Rough figures, taken from calculations and perturbed at random.

With the approximate HSE06 functional, the transition level above valence band (0/-1) for In on Hf's site next to Zr on Hf's site in monoclinic HfO2 (P21/c) works out to about 0.23 eV.
If you need the transition level above valence band (+5/+4) for N on O's site in InGaZnO4 (P2/m, an ordered alloy) (remark: N_O(+5) may not be converged; N_O(+4) may not be converged), approximate PBE0 gives about 0.41 eV.
Approximate r2SCAN puts the transition level above valence band (+1/0) for a defect pair of hydrogen in an interstitial position and iron on the gallium site (H$_\text{i}$–Fe$_\text{Ga}$) in GaN at about 1.13 eV.
The table lists the approximate r2SCAN transition level above valence band (+1/0) for Sn on Si's site next to interstitial Co in diamond cubic Si (Fd-3m) (remark: at or just beyond a band edge in HSE06) as about 0.74 eV.
Method: approximate r2SCAN; property: transition level above valence band (+2/-1); structure: a defect pair of niobium on the hafnium site and carbon on the oxygen site (Nb$_\text{Hf}$–C$_\text{O}$) in monoclinic HfO$_2$; value: about 1.36 eV.
The approximate PBE0 data give the transition level above valence band (+2/+1) for a defect pair of lanthanum on the zirconium site and lanthanum on the hafnium site (La$_\text{Zr}$–La$_\text{Hf}$) in ordered Hf$_{0.5}$Zr$_{0.5}$O$_2$ (Pc, long-range-ordered alloy) (remark: the host may rearrange around La_Hf–La_Zr(+2); the host may rearrange around La_Hf–La_Zr(+1)) as about 1.2 eV.
Entry for a defect pair of the zinc vacancy and aluminum on the zinc site (V$_\text{Zn}$–Al$_\text{Zn}$) in zinc-blende ZnS (remark: the host may rearrange around Al_Zn–v_Zn(+1)): approximate HSE06 transition level above valence band (+1/-1) = 0.60 eV.
